These calculated values have been blurred a little, so none is exact

monoclinic HfO2, S in place of one O atom paired with Ti substituting for Hf by approximate HSE06 => thermodynamic 0/-1 level above the valence band 4.4 eV